Estimates, from a fitted model

For each compound: ML-estimated volume per atom [Å³]; ML-estimated formation enthalpy [eV/atom]; ML-estimated modulus of elasticity [GPa]
BaMgGeSe4, 28.8, -1.28, 41.4
ScN0.609Cs0.261O0.1, 18.05, -1.60, 118
Mg(HF2)2 (#70), 10.35, -2.67, 50
Sr6Mg3RuSe9S2, 26.2, -1.77, 60
CsGd0.9Sm0.1CdTe3, 37.5, -1.23, 28.3
Ba4LuTaO8 (barium lutetium tantalum oxide), 16.82, -3.33, 137
Li2FeF4 (lithium iron fluoride), 10.74, -2.90, 74
AsCd4OP, 20.6, -0.48, 72
Tl2MoCl6 (thallium molybdenum chloride) (#225), 26.2, -1.17, 23.7
BaP3W2O12, 13.69, -2.51, 111
KTcH6 (potassium technetium hydride), 12.07, -0.11, 23.8
KScAs (potassium scandium arsenide), 26.3, -0.89, 56
NdRe3Ag6O15 (neodymium rhenium silver oxide) (#14), 14.69, -1.36, 39.1
SnMo2O8 (tin molybdenum oxide), 15.31, -1.90, 70
TaH4C2Br4O2, 18.07, -0.83, 16.8
Mg(YO2)2, 13.37, -3.66, 182
CdCl (cadmium chloride), 25.8, -0.98, 25.6
Sr4ZnTc2O12 (strontium zinc technetium oxide), 12.89, -2.37, 115
Fe7P4H2Se2O22, 11.56, -1.83, 100
Ba5Y2Cl2O9, 19.04, -2.96, 88
ErVSe2O8, 12.97, -2.00, 99
LiH3Zr2O6, 9.59, -2.58, 124
SrSm2BeO5, 12.77, -3.51, 183
Ca3Fe2O6, 12.43, -2.61, 148
KErSb4O12, 13.57, -2.06, 143
LiV4Cu3S12, 17.42, -0.81, 72
FeCr7I12 (iron chromium iodide), 31.7, -0.55, 25.7
intermetallic Ti8La10Zn, 27.5, -0.07, 50
LaYb6S8 (lanthanum ytterbium sulfide) (#148), 24.0, -2.38, 92
H10CoC2Cl4N2, 11.64, -0.53, 22.1
HfPO, 14.08, -2.38, 235
Co2Hg2H2N2O11, 11.61, -0.69, 40.8